At the ML-r2SCAN+rVV10 level, 2L-VFeTe3 (remark: this method failed a lab check) shows a W_sep of 0.332 J/m^2.

According to ML-r2SCAN+rVV10, bilayer Ni3RhSe8 (remark: this method failed a lab check) has a W_sep of 0.539 J/m^2.

At the ML-r2SCAN+rVV10 level, 2L-NbS2Br2 (remark: this method failed a lab check) shows a W_sep of 0.224 J/m^2.

According to ML-r2SCAN+rVV10, 2L-CuC2NH2Ge (remark: this method failed a lab check) has a W_sep of 0.309 J/m^2.

At the ML-r2SCAN+rVV10 level, 2L-BaSbSe2F (remark: this method failed a lab check) shows a W_sep of 0.332 J/m^2.

According to ML-r2SCAN+rVV10, 2L-ZnSb2S4 (remark: this method failed a lab check) has a W_sep of 0.378 J/m^2.

According to ML-r2SCAN+rVV10, 2L-YTe3 (remark: this method failed a lab check) has a W_sep of 0.380 J/m^2.

At the ML-r2SCAN+rVV10 level, 2L-CuCl2 (remark: this method failed a lab check) shows a W_sep of 0.211 J/m^2.